Properties predicted by machine learning for materials that may not exist (not first-principles results):

CoGe2F6 [P-3, trigonal] was studied in ML-TASK, where its estimated band gap equals 2.8 eV.
Within ML-DFT (r2SCAN), amorphous Li2O-doped Ta2O5 (16 mol% Li2O) (remark: a learned potential made the glass) is found to have a static dielectric constant of 19.
Within ML-hybrid DFT (HSE06), C8H6ClF3N2O4 [R-3m] is found to have an estimated band gap of 4.7 eV.
a TiN (001)/ThO2 (110) stack was studied in ML-r2SCAN+rVV10 (remark: this method failed a lab check), where its work of separation equals 1.1 J/m².